Learned estimates of DFT results for materials that may not exist:

Within ML-r²SCAN, Al$_7$O$_{10}$ (space group R32, no. 155) (temperature: 300) is found to have a mean lattice thermal conductivity with one isotope of each element at 300 K by the Boltzmann equation in r2SCAN of 14.1 W/(m K). Y$_{16.8}$Zr$_{16.4}$Nb$_{2.5}$O$_{64.3}$ glass was studied in ML-r²SCAN (remark: a learned potential made the glass), where its static dielectric constant equals 21.7. Within ML-r2SCAN+rVV10 with HSE06 band edges, Rh (111)/B$_2$O$_3$ (01$\bar{1}$1) is found to have an electron barrier of 3.61 eV. a-Al$_2$O$_3$ with a Ru$_3$Mg overlayer was studied in ML-r²SCAN (remark: a learned potential made the glass), where its unrelaxed work of separation equals 2.00 J/m².